Surrogate-model predictions

| crystal | space group | system | method | result |
|---|---|---|---|---|
| quartz (SiO2) | P3221 | Ga replacing a Si atom next to Se in place of one O atom | ML-HSE06 | binding energy (positive if they attract) (Ga_Si(-1) + Se_O(+1) → Ga_Si–Se_O(0)) 2.12 eV |
| monoclinic HfO2 | - | O vacancy neighboring the vanadium interstitial | ML-predicted HSE06 | binding energy (positive if they attract) (v_O(0) + vanadium_i(0) → v_O–vanadium_i(0)) 1.31 eV |